# ML estimates for materials that may not exist (not simulated directly)

With ML-HSE06+SOC, we obtain for a Si₁₋ₓGeₓ (x = 0.875)/Ge₁₋ₓSnₓ (x = 0.03125) heterostructure (substrate: Si(001)) (remark: this method failed a lab check) a valence band step from Ge₀.₉₆₈₇₅Sn₀.₀₃₁₂₅ to Si₀.₁₂₅Ge₀.₈₇₅ of -0.21 eV. With ML-HSE06+SOC, we obtain for a ZnS₀.₅₆₂₅Se₀.₁₂₅Te₀.₃₁₂₅/GaAs₁₋ₓPₓ (x = 0.1875) heterostructure (substrate: GaAs(001)) (remark: this method failed a lab check) a valence band step from GaAs₀.₈₁₂₅P₀.₁₈₇₅ to ZnS₀.₅₆₂₅Se₀.₁₂₅Te₀.₃₁₂₅ of -0.49 eV. Calculations on AlAs/Hg0.6875Mg0.3125S0.6875Se0.3125 on Ge(110) with ML-HSE06+SOC (remark: this method failed a lab check) yield a valence band step from Hg₀.₆₈₇₅Mg₀.₃₁₂₅S₀.₆₈₇₅Se₀.₃₁₂₅ to AlAs of 0.30 eV. Calculations on GaSb/Al0.25Ga0.75As0.1875P0.5625Sb0.25 on InAs(001) with ML-HSE06+SOC (remark: this method failed a lab check) yield a valence band step from Al₀.₂₅Ga₀.₇₅As₀.₁₈₇₅P₀.₅₆₂₅Sb₀.₂₅ to GaSb of 0.31 eV. With ML-HSE06+SOC, we obtain for an InₓGa₁₋ₓSb (x = 0.75)/InSb heterostructure (substrate: InAs(110)) (remark: this method failed a lab check) a valence band step from InSb to In₀.₇₅Ga₀.₂₅Sb of -0.08 eV. With ML-HSE06+SOC, we obtain for an InₓGa₁₋ₓP (x = 0.1875)/In₀.₃₁₂₅Al₀.₆₈₇₅As₀.₁₂₅P₀.₈₇₅ heterostructure (substrate: GaAs(001)) (remark: this method failed a lab check) a valence band step from In₀.₃₁₂₅Al₀.₆₈₇₅As₀.₁₂₅P₀.₈₇₅ to In₀.₁₈₇₅Ga₀.₈₁₂₅P of 0.37 eV. With ML-HSE06+SOC, we obtain for a GaP/ZnₓMg₁₋ₓSe (x = 0.875) heterostructure (substrate: GaAs(001)) (remark: this method failed a lab check) a valence band step from Zn₀.₈₇₅Mg₀.₁₂₅Se to GaP of 0.67 eV. With ML-HSE06+SOC, we obtain for a Ge/GaSb heterostructure (substrate: InP(110)) (remark: this method failed a lab check) a valence band step from GaSb to Ge of -0.19 eV. With ML-HSE06+SOC, we obtain for an InₓGa₁₋ₓP (x = 0.25)/GaAs₁₋ₓPₓ (x = 0.0625) heterostructure (substrate: GaAs₀.₃₁₂₅P₀.₆₈₇₅(001)) (remark: this method failed a lab check) a valence band step from GaAs₀.₉₃₇₅P₀.₀₆₂₅ to In₀.₂₅Ga₀.₇₅P of -0.55 eV. Calculations on Si0.59375Ge0.40625/AlAs0.8125P0.1875 on Si(001) with ML-HSE06+SOC (remark: this method failed a lab check) yield a valence band step from AlAs₀.₈₁₂₅P₀.₁₈₇₅ to Si₀.₅₉₃₇₅Ge₀.₄₀₆₂₅ of 0.63 eV. Calculations on an AlSb/In₀.₅₆₂₅Al₀.₀₆₂₅Ga₀.₃₇₅As heterostructure (substrate: InP(001)) with ML-HSE06+SOC (remark: this method failed a lab check) yield a valence band step from In₀.₅₆₂₅Al₀.₀₆₂₅Ga₀.₃₇₅As to AlSb of 0.48 eV. With ML-HSE06+SOC, we obtain for Al0.5Ga0.5N/In0.0625Al0.75Ga0.1875N on Al0.9375Ga0.0625N(0001) (remark: this method failed a lab check) a valence band step from In₀.₀₆₂₅Al₀.₇₅Ga₀.₁₈₇₅N to Al₀.₅Ga₀.₅N of 0.08 eV. Calculations on an AlₓGa₁₋ₓAs (x = 0.875)/AlAs₁₋ₓSbₓ (x = 0.4375) heterostructure (substrate: InP(001)) with ML-HSE06+SOC (remark: this method failed a lab check) yield a valence band step from AlAs₀.₅₆₂₅Sb₀.₄₃₇₅ to Al₀.₈₇₅Ga₀.₁₂₅As of -0.26 eV. With ML-HSE06+SOC, we obtain for an InAs/Zn₀.₆₈₇₅Mg₀.₃₁₂₅S₀.₁₈₇₅Se₀.₈₁₂₅ heterostructure (substrate: Si(001)) (remark: this method failed a lab check) a valence band step from Zn₀.₆₈₇₅Mg₀.₃₁₂₅S₀.₁₈₇₅Se₀.₈₁₂₅ to InAs of 1.56 eV. Calculations on InAs/Al0.8125Ga0.1875As on GaAs(110) with ML-HSE06+SOC (remark: this method failed a lab check) yield a valence band step from Al₀.₈₁₂₅Ga₀.₁₈₇₅As to InAs of 0.86 eV. Calculations on an InP/InₓGa₁₋ₓAs (x = 0.375) heterostructure (substrate: GaP(001)) with ML-HSE06+SOC (remark: this method failed a lab check) yield a valence band step from In₀.₃₇₅Ga₀.₆₂₅As to InP of -0.47 eV. Calculations on an AlₓGa₁₋ₓAs (x = 0.125)/AlAs₀.₃₁₂₅P₀.₆₂₅Sb₀.₀₆₂₅ heterostructure (substrate: GaAs(001)) with ML-HSE06+SOC (remark: this method failed a lab check) yield a valence band step from AlAs₀.₃₁₂₅P₀.₆₂₅Sb₀.₀₆₂₅ to Al₀.₁₂₅Ga₀.₈₇₅As of 0.53 eV. With ML-HSE06+SOC, we obtain for an AlₓGa₁₋ₓN (x = 0.4375)/In₀.₁₂₅Al₀.₃₇₅Ga₀.₅N heterostructure (substrate: Al₀.₁₈₇₅Ga₀.₈₁₂₅N(0001)) (remark: this method failed a lab check) a valence band step from In₀.₁₂₅Al₀.₃₇₅Ga₀.₅N to Al₀.₄₃₇₅Ga₀.₅₆₂₅N of -0.22 eV. With ML-HSE06+SOC, we obtain for an AlₓGa₁₋ₓSb (x = 0.625)/InₓAl₁₋ₓP (x = 0.1875) heterostructure (substrate: GaSb(001)) (remark: this method failed a lab check) a valence band step from In₀.₁₈₇₅Al₀.₈₁₂₅P to Al₀.₆₂₅Ga₀.₃₇₅Sb of 0.71 eV. With ML-HSE06+SOC, we obtain for an InₓGa₁₋ₓAs (x = 0.625)/InₓGa₁₋ₓP (x = 0.75) heterostructure (substrate: GaAs(001)) (remark: this method failed a lab check) a valence band step from In₀.₇₅Ga₀.₂₅P to In₀.₆₂₅Ga₀.₃₇₅As of 0.60 eV. Calculations on a ZnₓCd₁₋ₓSe (x = 0.1875)/InP heterostructure (substrate: CdS₀.₅Se₀.₅(001)) with ML-HSE06+SOC (remark: this method failed a lab check) yield a valence band step from InP to Zn₀.₁₈₇₅Cd₀.₈₁₂₅Se of -0.39 eV. With ML-HSE06+SOC, we obtain for an InAs/In₀.₆₂₅Al₀.₃₇₅As₀.₇₅Sb₀.₂₅ heterostructure (substrate: InAs(001)) (remark: this method failed a lab check) a valence band step from In₀.₆₂₅Al₀.₃₇₅As₀.₇₅Sb₀.₂₅ to InAs of -0.08 eV. Calculations on InAs0.625P0.375/GaP on GaSb(001) with ML-HSE06+SOC (remark: this method failed a lab check) yield a valence band step from GaP to InAs₀.₆₂₅P₀.₃₇₅ of -0.24 eV. Calculations on Hg0.25Zn0.75S0.5625Se0.4375/Zn0.875Mg0.125Se on InP(001) with ML-HSE06+SOC (remark: this method failed a lab check) yield a valence band step from Zn₀.₈₇₅Mg₀.₁₂₅Se to Hg₀.₂₅Zn₀.₇₅S₀.₅₆₂₅Se₀.₄₃₇₅ of 0.04 eV. Calculations on an AlₓGa₁₋ₓP (x = 0.5)/AlₓGa₁₋ₓP (x = 0.25) heterostructure (substrate: GaP(001)) with ML-HSE06+SOC (remark: this method failed a lab check) yield a valence band step from Al₀.₂₅Ga₀.₇₅P to Al₀.₅Ga₀.₅P of -0.15 eV. Calculations on an AlSb/InₓAl₁₋ₓAs (x = 0.5625) heterostructure (substrate: AlAs₀.₁₈₇₅Sb₀.₈₁₂₅(110)) with ML-HSE06+SOC (remark: this method failed a lab check) yield a valence band step from In₀.₅₆₂₅Al₀.₄₃₇₅As to AlSb of 0.43 eV. With ML-HSE06+SOC, we obtain for In0.5Ga0.5As/Al0.8125Ga0.1875As on InP(001) (remark: this method failed a lab check) a valence band step from Al₀.₈₁₂₅Ga₀.₁₈₇₅As to In₀.₅Ga₀.₅As of 0.29 eV. Calculations on an Al₀.₇₅Ga₀.₂₅As₀.₉₃₇₅P₀.₀₆₂₅/GaAs₁₋ₓPₓ (x = 0.1875) heterostructure (substrate: In₀.₂₅Ga₀.₇₅P(110)) with ML-HSE06+SOC (remark: this method failed a lab check) yield a valence band step from GaAs₀.₈₁₂₅P₀.₁₈₇₅ to Al₀.₇₅Ga₀.₂₅As₀.₉₃₇₅P₀.₀₆₂₅ of -0.34 eV. Calculations on CdS0.375Se0.5625Te0.0625/Hg0.25Zn0.75S0.0625Se0.0625Te0.875 on InAs(110) with ML-HSE06+SOC (remark: this method failed a lab check) yield a valence band step from Hg₀.₂₅Zn₀.₇₅S₀.₀₆₂₅Se₀.₀₆₂₅Te₀.₈₇₅ to CdS₀.₃₇₅Se₀.₅₆₂₅Te₀.₀₆₂₅ of -0.87 eV. With ML-HSE06+SOC, we obtain for an AlₓGa₁₋ₓSb (x = 0.9375)/Al₀.₇₅Ga₀.₂₅As₀.₅Sb₀.₅ heterostructure (substrate: InAs₀.₈₇₅P₀.₁₂₅(001)) (remark: this method failed a lab check) a valence band step from Al₀.₇₅Ga₀.₂₅As₀.₅Sb₀.₅ to Al₀.₉₃₇₅Ga₀.₀₆₂₅Sb of 0.17 eV. With ML-HSE06+SOC, we obtain for an AlAs₁₋ₓSbₓ (x = 0.4375)/Zn₀.₀₆₂₅Cd₀.₂₅Mg₀.₆₈₇₅Se heterostructure (substrate: InP(001)) (remark: this method failed a lab check) a valence band step from Zn₀.₀₆₂₅Cd₀.₂₅Mg₀.₆₈₇₅Se to AlAs₀.₅₆₂₅Sb₀.₄₃₇₅ of 1.59 eV. Calculations on In0.875Ga0.125As/Al0.625Ga0.375As0.25Sb0.75 on InAs(110) with ML-HSE06+SOC (remark: this method failed a lab check) yield a valence band step from Al₀.₆₂₅Ga₀.₃₇₅As₀.₂₅Sb₀.₇₅ to In₀.₈₇₅Ga₀.₁₂₅As of -0.27 eV.